Q: What does ML-r2SCAN give for MnCu2TePdSe7 [I-42m, #121]?
A: The lattice vibrational free energy at 100 K is 19.1 meV/atom.

Task: estimate the ML-r2SCAN result for Ta10Bi6CN4 [P63/mcm, #193].
Answer: lattice vibrational free energy at 100 K 34.7 meV/atom

Task: estimate the ML-r2SCAN result for tetragonal barium magnesium disilicate.
Answer: lattice vibrational free energy at 100 K 75.5 meV/atom

Q: What does ML-r2SCAN give for Mn4SiAl [Pm-3, #200]?
A: The lattice vibrational free energy at 100 K is 40.6 meV/atom.

Q: What does ML-r2SCAN give for OsIr [Pm-3m]?
A: The lattice vibrational free energy at 100 K is 22.3 meV/atom.

Q: What does ML-r2SCAN give for MgIn2HgIr [P4/mmm, #123]?
A: The lattice vibrational free energy at 100 K is 13.0 meV/atom.

Q: What does ML-r2SCAN+U give for TlCoF5 [C2/c, #15]?
A: The lattice vibrational free energy at 100 K is 40.9 meV/atom.

Task: estimate the ML-r2SCAN+rVV10 result for PdSiSe3 [C2/m, #12].
Answer: lattice vibrational free energy at 100 K 31.3 meV/atom

Q: What does ML-r2SCAN give for SbZnAlS4 [Imma, #74]?
A: The lattice vibrational free energy at 100 K is 35.4 meV/atom.

Q: What does ML-r2SCAN give for Ga2Fe2NO [R-3m]?
A: The lattice vibrational free energy at 100 K is 47.0 meV/atom.

Task: estimate the ML-r2SCAN result for Ti2Ru2N2O5 [C2/m].
Answer: lattice vibrational free energy at 100 K 73.0 meV/atom

Q: What does ML-r2SCAN give for LuTiO3Cl [C2/m, #12]?
A: The lattice vibrational free energy at 100 K is 58.0 meV/atom.